At the ML-r2SCAN meta-GGA level, the (11-20) surface of UHf3B2 (space group P6/mmm) shows a work function of 3.33 eV.

According to ML-r2SCAN meta-GGA, the (0001) facet of hexagonal InTa2WSe6 (indium tantalum tungsten selenide) (space group #174) has a work function of 4.29 eV.